Estimates for ideal, clean interfaces

| compound | theory | remark | result |
|---|---|---|---|
| Ti₅Al₂C₃(0001) covered by Ti₂GaN(0001) | ML-r2SCAN+rVV10 | - | separation work 4.9 J/m² |
| Pm-3m CuAu3(111) on P-6m2 TaN(10-11) | ML-r2SCAN+rVV10 | - | separation work 3.6 J/m² |
| BaMoO₄(101) covered by PdGe(101) | ML-r2SCAN+rVV10 | this method failed a lab check: work of separation | separation work 0.5 J/m² |
| C2/m TiO(20-1) on P63/mmc Zr2InN(0001) | ML-r2SCAN+rVV10 | - | separation work 2.8 J/m² |
| interface between Sr(001) and LaAlO₃(10−14) | ML-r2SCAN+rVV10 | this method failed a lab check: a work of adhesion's change between two substrates | ideal work of separation (W_sep) 1 J/m² |
| Pb₂ZrTiO₆(110) [perovskite (100)] covered by VN(100) | ML-r2SCAN+rVV10 | this method failed a lab check: work of separation | separation work 2.4 J/m² |
| P63/mmc Os(0001) on P-43m Cu3NbS4(110) | ML-r2SCAN+rVV10 | this method failed a lab check: work of separation | separation work 1.7 J/m² |
| PrN(100) covered by TiGe₂(010) | ML-r2SCAN+rVV10 | this method failed a lab check: work of separation | separation work 1.3 J/m² |
| interface between Re(0001) and Ti-terminated Ti₂AlC(0001) | ML-r2SCAN+rVV10 | this method has passed no lab check, and failed one on pairs that react | ideal work of separation (W_sep) 5.3 J/m² |
| Fm-3m Co2MnGa(100) on Pm-3m TmMg(110) | ML-r2SCAN+rVV10 | - | separation work 3.7 J/m² |
| CoAl(110) on Si-ended Ti3SiC2(0001) (312 MAX structure) | ML-r2SCAN+rVV10 | this method has passed no lab check, and failed one on pairs that react | ideal work of separation (W_sep) 3.8 J/m² |
| P42/nmc HfO2(101) on P-3m1 Pr2O2Se(0001) | ML-r2SCAN+rVV10 | - | separation work 1.6 J/m² |
| R-3m Sr2NBr(10-11) on Pnma Mg2SiO4(100) | ML-r2SCAN+rVV10 | - | separation work 0.9 J/m² |
| Ni₃Sn₄(001) covered by ScSe(100) | ML-r2SCAN+rVV10 | - | separation work 1.3 J/m² |
| Pm-3m CoGa(110) on P6/mmm ScB2(10-11) | ML-r2SCAN+rVV10 | - | separation work 3 J/m² |
| SrCN₂(01-12) covered by ScGe(111) | ML-r2SCAN+rVV10 | this method failed a lab check: work of separation | separation work 0.8 J/m² |
| TiIr₃(110) covered by Co₂MnAl(110) | ML-r2SCAN+rVV10 | - | separation work 5.1 J/m² |
| Cmcm NiB(010) on P-3m1 SnSe2(0001) | ML-r2SCAN+rVV10 | this method failed a lab check: work of separation | separation work 0.8 J/m² |
| Au(111) covered by Ti₃O(0001) | ML-r2SCAN+rVV10 | - | separation work 4.7 J/m² |
| K₂PdCl₆(110) covered by NbIr₃(110) | ML-r2SCAN+rVV10 | this method failed a lab check: work of separation | separation work 2.2 J/m² |
| Sr₂NI(0001) covered by Ag₂BaSnS₄(100) | ML-r2SCAN+rVV10 | - | separation work 0.8 J/m² |
| β-MoTe₂(001) covered by W₅Si₃(100) | ML-r2SCAN+rVV10 | - | separation work 1.2 J/m² |
| PbS(110) covered by TaS₂(0001) | ML-r2SCAN+rVV10 | this method failed a lab check: work of separation | separation work 0.5 J/m² |
| CaAg(010) covered by NiSi(111) | ML-r2SCAN+rVV10 | - | separation work 2.2 J/m² |